A machine-learned model estimated all of the following values to approximate the stated functional; they are not calculations or measurements. Some random noise has been added.

The entry for the defect in silicon made by adding interstitial Ni to the vacancy-dopant cluster Bi4V records the ML-estimated HSE06 trap binding energy (last interstitial only, all species neutral, positive if trapped) as 1.0 eV.
With ML-estimated HSE06, the association energy (energy released on pairing, with all species neutral) for substitutional Se on the Si site paired with substitutional Ta on the Si site at nearest-neighbour distance in silicon is about 1.6 eV.
ML-estimated HSE06 puts the neutral-pair binding energy for interstitial C paired with a substitutional Hf atom at nearest-neighbour distance in germanium at about 2.2 eV.
Based on ML-estimated HSE06, the pair binding strength (energy by which the neutral pair lies below its separate neutral constituents) for a complex of Sr substituting for Si and the Fe_Si substitutional defect at nearest-neighbour separation in SiGe, ordered as zinc blende (the real alloy is random) is estimated at about 1.2 eV.
Using ML-estimated HSE06, we find that the incremental binding energy (separate cluster and interstitial minus the combined complex, all neutral) for the H interstitial trapped by the C4V complex in germanium is about 3.3 eV.
For a system consisting of the Bi-on-Ge substitution and the Bi-on-Ge substitution side by side in germanium, the ML-estimated HSE06 binding energy (energy released when two neutral defects form a neutral pair) is about -0.2 eV.
Applied to one F atom in an interstitial position held at a monovacancy with two In substituted in its first shell in Si (Fd-3m), ML-estimated HSE06 gives the capture energy (drop in energy on adding one neutral interstitial to the neutral cluster) as 2.9 eV.
Density functional theory with ML-estimated HSE06 puts the binding energy (drop in energy from two distant neutral defects to one neutral pair) for a single Ni atom replacing Ge in the first coordination shell of Sc occupying one Ge site in SiGe at 0.9 eV.
Note on the W interstitial in the first coordination shell of Ag occupying one Si site in Si (Fd-3m): pair stabilization energy (energy saved by combining two neutral defects into a neutral complex) with ML-estimated HSE06 is about 1.7 eV.
For a pair of adjacent defects in germanium comprising Bi on the Ge sublattice and Na at an interstitial site, we find the ML-estimated HSE06 association energy (energy released on pairing, with all species neutral) to be 0.58 eV.
The ML-estimated HSE06 value of the capture energy (drop in energy on adding one neutral interstitial to the neutral cluster) for the defect in Si made by adding interstitial Zr to the Se2V cluster is 2.6 eV.
Applied to a single As atom replacing Si directly beside the Sb-on-Si substitution in SiGe, ordered as zinc blende (the real alloy is random), ML-estimated HSE06 gives the pair binding energy (neutral charge states, negative if unbound) as 0.2 eV.
If you need the incremental interstitial binding energy for Si containing the Pd interstitial attached to the Sb2V cluster (remark: all defects neutral), ML-estimated HSE06 gives 2.74 eV.
Here the neutral-pair binding energy for an interstitial Cl atom directly beside Mn at an interstitial site in silicon is given by ML-estimated HSE06 as 0.6 eV.
Applied to the nearest-neighbour pair of Se on the Si sublattice and the Cl interstitial in Si (Fd-3m) (remark: all defects neutral), ML-estimated HSE06 gives the pairwise binding energy as 1.6 eV.
Checked the ML-estimated HSE06 pair stabilization energy (energy saved by combining two neutral defects into a neutral complex) for a single F atom replacing Ge and Fe at an interstitial site side by side in SiGe and got 2.4 eV.
